Estimates, from a fitted model

ML-estimated longitudinal sound velocity [m/s]:
Al0.58Ga0.42As: 5404
K2CdV2O6Cl2: 4100
F0.25Cl0.75 (P63/mmc): 2700
YPd3Pb4O12 (C2/m): 4800
Te3Pt: 3200
FPt3: 4000
Ba0.42Si4Sn8.72Sb3.28: 3600
AlMoH3Se: 3900
Mn2AlC: 6969
CoGa(BO3)2: 8000
TmTi2Pd: 4200
Li0.96Na0.04: 5424
TmAg6C3S9: 3300
GeC1.017P0.0045B0.0105: 8000
PPd2Tm: 4400
Zn3In2: 3400
Cu4O: 4700
Nb2AlN: 7017
H5Mn3 (I4/mcm): 6100
F2: 2500
Mg2.99Y0.01Sb0.96Bi1.04 (P-3m1): 3500
MgSb2Si: 4300
Al2C0.09O2.91: 10000
SbCu2.9Ag0.1Se4: 3900
V2CdIn (P4/mmm): 4800
Ta4PdO12: 6007
Co2PAs: 6135
Cr2(FeGe)3: 5252
Ba0.2Ca0.8O: 6720
Ti7Si8Co4C2: 7890
TmBiRu (F-43m): 3700
LiBiSeO: 3500